ML-r²SCAN predicts that Na₆O₅VI (F4̄3m, No. 216) has an estimated E_g (direct) of 3.08 eV. ML-HSE06 predicts that Zn₆Na₂Rb₅PSe₁₂ (Fddd, No. 70) has an estimated E_g (direct) of 2.43 eV. ML-HSE06 predicts that BaCa(TeO3)2 (C2/c) has an estimated E_g (direct) of 4.59 eV. ML-HSE06 predicts that UK₃O₂F₅ (I4₁/a, No. 88) has an estimated E_g (direct) of 4.94 eV. ML-HSE06 gives BiZnPtIr₂Hf₂YTe (Imm2, No. 44) an estimated E_g (direct) of 0.78 eV. ML-HSE06 predicts that C3H12Ag2Cl2N6S3 (P2/c) has an estimated E_g (direct) of 4.23 eV. ML-r²SCAN gives strontium gallium oxide (SrGa₄O₇) (C2/c, No. 15) an estimated E_g (direct) of 3.16 eV. ML-HSE06 gives C₁₁H₂₄N₂O₄ (P1, No. 1) an estimated E_g (direct) of 6.70 eV.